{"formula": "Sm2O2(SO4)", "sg": "C2/c", "case": "(021) surface, from the bulk band edges", "xc": "ML-DFT (r2SCAN)", "remark": "4f levels left out", "ionization energy [eV]": 7.01}
{"formula": "rhombohedral Sn2Cs2O3 (02-21) surface", "sg": "R-3m", "xc": "ML-DFT (r2SCAN)", "ionization energy [eV]": 2.79}
{"formula": "triclinic CoFe2Be18N15", "sg": "P1", "xc": "ML-DFT (r2SCAN)", "remark": "without LO-TO splitting", "maximum zone-center phonon frequency (no LO-TO splitting) [1/cm]": 966}
{"formula": "orthorhombic GaRu2Y2", "sg": "Immm", "xc": "ML-DFT (r2SCAN)", "estimated electronic band gap [eV]": 0.00}
{"formula": "Pa-3 PtP2(100) on Fd-3m MgAl2O4(110)", "xc": "ML-r²SCAN+rVV10", "remark": "this method failed a lab check", "ideal work of separation [J m⁻²]": 1.29}
{"formula": "amorphous AsTeSe (atomic ratio As:Te:Se = 33:42:25)", "xc": "ML-r²SCAN+D3", "remark": "a learned potential made the glass", "estimated band gap (tail states excluded) [eV]": 1.16}
{"formula": "AlSnTaO6", "sg": "P-31c", "case": "at 300 K", "xc": "ML-DFT (r2SCAN)", "isotopically pure κph [W/m·K]": 13.3}
{"formula": "rhombohedral In7Cu3KTe12I", "sg": "R3", "xc": "ML-r²SCAN+rVV10", "ΔHf [eV per atom]": -0.44}
{"formula": "Co(O2)F2", "sg": "P2/c", "xc": "ML-r²SCAN+U+rVV10", "B0 [GPa]": 24.2}
{"formula": "Nb3Au2/cadmium selenide (0001) Schottky junction", "xc": "ML-r²SCAN with HSE06 band edges", "remark": "this method failed a lab check", "Schottky barrier height for electrons [eV]": -0.37}
{"formula": "amorphous Sn–Ge–W–O (24.5 at.% Sn, 4.5 at.% Ge, 3.2 at.% W and 67.7 at.% O)", "xc": "ML-r²SCAN+rVV10", "remark": "a learned potential made the glass", "gravimetric density [g/cc]": 6.26}
{"formula": "amorphous FeBP (atomic ratio Fe:B:P = 63:21:16)", "xc": "ML-DFT (r2SCAN)", "remark": "a learned potential made the glass", "formation energy E_f [eV per atom]": -0.08}